Learned estimates of DFT results for real and hypothetical materials.

ML-r2SCAN with HSE06 band edges run on gadolinium fluoride (GdF₃) (P6₃/m), H interstitial defect (remark: further charges may be stable) finished: E(0/-) - E_VBM = 6.81 eV
ML-r2SCAN+rVV10 with HSE06 band edges run on bismuth indium sulfide (BiInS₃) (R3m), In-site Ag (remark: further charges may be stable) finished: E(0/-) - E_VBM = 0.40 eV
ML-r2SCAN+rVV10 with HSE06 band edges run on K₂MgCdTe₂S (P2/c), Mg vacancy defect (remark: further charges may be stable) finished: E(0/-) - E_VBM = 0.94 eV
ML-DD-RSH-CAM run on bismuth mercury oxide (Bi₂HgO₄) (P1̄), O vacancy defect (remark: further charges may be stable) finished: E(0/-) - E_VBM = 3.11 eV
ML-DD-RSH-CAM run on calcium aluminum oxide (CaAl₂O₄) (P2₁/m), Al-site Fe (remark: further charges may be stable) finished: E(0/-) - E_VBM = 5.34 eV
ML-DD-RSH-CAM run on Ba2TiSe4 (Pnma), interstitial H (remark: further charges may be stable) finished: E(0/-) - E_VBM = 1.92 eV
ML-r2SCAN with HSE06 band edges run on strontium cadmium silver arsenide (Sr₃Cd₂Ag₂As₄) (P3̄m1), As-site Te (remark: further charges may be stable) finished: E(0/-) - E_VBM = 0.70 eV
ML-HSE06 hybrid DFT run on MoSeS (R3m), Mo vacancy defect (remark: further charges may be stable) finished: E(0/-) - E_VBM = 0.34 eV
ML-r2SCAN with HSE06 band edges run on orthorhombic Ca₂Ge, Ge-site Ga (remark: further charges may be stable) finished: E(0/-) - E_VBM = 0.25 eV
ML-HSE06 hybrid DFT run on strontium zinc gallium sulfide (SrZnGa₂S₅) (Pna2₁), S vacancy defect (remark: further charges may be stable) finished: E(0/-) - E_VBM = 2.96 eV
ML-r2SCAN with HSE06 band edges run on K4MgBi2 (R-3m), Bi on K's site (remark: further charges may be stable) finished: E(0/-) - E_VBM = 1.01 eV
ML-HSE06 hybrid DFT run on cerium plutonium oxide (CePuO₄) (R3̄m), Ce-site Y (remark: further charges may be stable) finished: E(0/-) - E_VBM = 0.46 eV
ML-HSE06 hybrid DFT run on Pb₂(OH)₂BrCl (Cm), H vacancy defect (remark: further charges may be stable) finished: E(0/-) - E_VBM = 0.69 eV
ML-DD-RSH-CAM run on Mg₂(BO₃)F (Pnma), O-site Br (remark: further charges may be stable) finished: E(0/-) - E_VBM = 7.14 eV
ML-HSE06 hybrid DFT run on Au3ScO6 (P-1), N on O's site (remark: further charges may be stable) finished: E(0/-) - E_VBM = 2.10 eV
ML-r2SCAN+rVV10 with HSE06 band edges run on MgS₂O₇ (P1̄), O-site N (remark: further charges may be stable) finished: E(0/-) - E_VBM = 2.83 eV
ML-HSE06 hybrid DFT run on Rb2AgNbS4 (Fddd), Na on S's site (remark: further charges may be stable) finished: E(0/-) - E_VBM = 2.70 eV
ML-r2SCAN with HSE06 band edges run on KNa2YSi6O15 (Imma), Be on Si's site (remark: further charges may be stable) finished: E(0/-) - E_VBM = 2.00 eV
ML-HSE06 hybrid DFT run on SrPdTeO₆ (P312), O-site C (remark: further charges may be stable) finished: E(0/-) - E_VBM = 2.79 eV
ML-r2SCAN+rVV10 with HSE06 band edges run on ordered Hg₀.₇₅Zn₀.₂₅Te (P4̄3m), Zn antisite on the Te site (remark: further charges may be stable) finished: E(0/-) - E_VBM = 0.58 eV
ML-HSE06 hybrid DFT run on NbO(AsO₄) (P4/n), Nb-site W (remark: further charges may be stable) finished: E(0/-) - E_VBM = 3.93 eV
ML-DD-RSH-CAM run on strontium oxide (SrO) (Fm3̄m), O-site N (remark: further charges may be stable) finished: E(0/-) - E_VBM = 3.89 eV
ML-HSE06 hybrid DFT run on magnesium zinc cadmium sulfide (MgZn₉Cd₂S₁₂) (Pm3̄), Zn vacancy defect (remark: further charges may be stable) finished: E(0/-) - E_VBM = 0.99 eV
ML-HSE06 hybrid DFT run on calcium niobium oxide (Ca₂Nb₂O₇) (C2/m), Nb antisite on the Ca site (remark: further charges may be stable) finished: E(0/-) - E_VBM = 4.96 eV